{"formula": "AlF₃(101̄4) on top of HgCdTe₂(100) [zincblende (110)]", "xc": "ML-r2SCAN+rVV10 with HSE06 band edges", "valence band lineup (AlF₃ measured from HgCdTe₂) [eV]": -6.7}
{"formula": "Ac₃InO₆", "sg": "R3̄", "xc": "ML-r2SCAN", "remark": "without LO-TO splitting", "maximum zone-center phonon frequency (no LO-TO splitting) [cm^-1]": 540}